Properties predicted by machine learning for known or invented materials (not calculations).

orthorhombic Y2Rh4CoGe3 [Cmmm] by ML-r2SCAN meta-GGA => resistivity–mean free path product along the best axis 18.6 ×10⁻¹⁶ Ω m²